Values estimated by a neural network

crystal, method, remark, static k value
amorphous Si80Co20 oxide, ML-DFT (r2SCAN), a learned potential made the glass, 4.5
Ti18.2La13.5Al4.7O63.6 glass, ML-DFT (r2SCAN), a learned potential made the glass, 23
Ta21.7Ge4.5Hf3.6O70.3 glass, ML-DFT (r2SCAN), a learned potential made the glass, 16
amorphous Ca60Ti33Si7 oxide, ML-DFT (r2SCAN), a learned potential made the glass, 15
In18.2Sn13.5Hf4.7O63.6 glass, ML-DFT (r2SCAN), a learned potential made the glass, 16
non-crystalline (SiO2)0.71(Ga2O3)0.29, ML-DFT (r2SCAN), a learned potential made the glass, 6.1
amorphous Te70Ti30 oxide, ML-DFT (r2SCAN), a learned potential made the glass, 24
Al35.5Y5B5O27.3N27.3 glass, ML-DFT (r2SCAN), a learned potential made the glass, 10
amorphous N39Si47H8O6 at 2.539 g/cm³, ML-DFT (r2SCAN), a learned potential made the glass, 9
"lanthanum-antimony-sulfur glass (9 at.% La, 30 at.% Sb and 61 at.% S)", ML-DFT (r2SCAN), a learned potential made the glass, 22
Y22.2Zr14.8O63 glass, ML-DFT (r2SCAN), a learned potential made the glass, 21
La31.2Sn7.3O61.5 glass, ML-DFT (r2SCAN), a learned potential made the glass, 24